Estimated by a model fitted to DFT

Crystal	Space group	System	Method	Remark	Result
rutile (TiO2)	-	S on the O sublattice adjacent to interstitial H	ML-predicted HSE06	shallow levels aren't counted	+3/+1 thermodynamic level below the CBM 1.87 eV
wurtzite AlN	-	complex of Fe at an Al site and substitutional W on the Al sublattice	estimated HSE06	shallow levels aren't counted	depth of the +2/+1 level below the CBM 3.32 eV
wurtzite GaN	-	complex of Ba on the Ga site and Mg substituting for Ga	ML-predicted HSE06	shallow levels aren't counted	distance of the +1/0 level below the conduction band 3.05 eV
wurtzite ZnO	-	As on O's site next to Cl on O's site	estimated HSE06	shallow levels aren't counted	depth of the +1/0 level below the CBM 1.27 eV
monoclinic HfO2	-	O_Hf-Cu_i complex	surrogate HSE06	shallow levels aren't counted	CBM-referenced depth of ε(-1/-2) 1.68 eV
rhombohedral LaAlO3	-	complex of S in place of one O atom and a Mn interstitial	ML-HSE06	shallow levels aren't counted	energy of the +2/+1 transition below the conduction band bottom 2.63 eV
tungstenite (WS2)	P63/mmc	Ga on W's site next to interstitial N	estimated HSE06	shallow levels aren't counted	distance of the 0/-1 level below the conduction band 1.06 eV
BN	F-43m	Fe on B's site next to Ga on B's site	surrogate HSE06	shallow levels aren't counted	transition level below conduction band (+2/+1) 5.64 eV
Si2N2O	Cmc21	vacancy of N next to interstitial Si	ML-predicted HSE06	shallow levels aren't counted	distance of the -2/-3 level below the conduction band 0.12 eV
low quartz (SiO2)	-	one N atom in place of a host O atom and Sb on the Si sublattice side by side	surrogate HSE06	shallow levels aren't counted	ε(+1/0) measured down from the conduction band edge 6.09 eV
cubic Y2O3	-	single Ti atom replacing Y and an empty O lattice site side by side	surrogate HSE06	shallow levels aren't counted	transition level below conduction band (+1/0) 1.33 eV
zinc-blende ZnS	-	nearest-neighbor pair of C in place of one S atom and a Ba atom occupying a Zn site	ML-predicted HSE06	shallow levels aren't counted	distance of the 0/-1 level below the conduction band 2.14 eV
rutile GeO2	-	first-neighbour pair formed by the Mn interstitial and a single Ta atom replacing Ge	surrogate HSE06	shallow levels aren't counted	CBM-referenced depth of ε(+3/+2) 1.84 eV
4H-SiC	-	complex of sulfur in place of one carbon atom and interstitial chromium	ML-predicted HSE06	shallow levels aren't counted	charge transition level (+1/0) below the conduction band minimum 0.51 eV
germanium	-	Sn substituting for Ge adjacent to interstitial Cr	ML-HSE06	shallow levels aren't counted	transition level below conduction band (+2/+1) 0.66 eV